These calculated values have been blurred a little, so none is exact

Within approximate r2SCAN meta-GGA, C diffusing interstitially in rock-salt magnesium oxide (Fm$\bar{3}$m) (neutral, unpaired electrons: 2) is found to have an E$_m$ (3D) of 2.7 eV.